Estimated by a model fitted to DFT

| Crystal | Symmetry | System | Theory | Binding energy of the complex ((Ba_Hf-N_i)^- formed from Ba_Hf^2- + N_i^+, isolated defects minus complex) [eV] |
|---|---|---|---|---|
| HfO2 (hafnium(IV) oxide) | #29 | Ba_Hf-N_i associate | ML-predicted DFT-HSE06 | 1.02 |